Surrogate-model predictions

According to ML-r²SCAN+rVV10, Fd-3m TiW(100) [bcc (100)] on a P4mm PbTiO<sub>3</sub>(100) substrate (remark: this method failed a lab check: work of separation) has a separation work of 2.8 J m⁻².

At the ML-r²SCAN+rVV10 level, Pm-3m FeRh(100) on Pna21 BiInO3(110) (remark: this method failed a lab check: work of separation) shows a separation work of 2.3 J m⁻².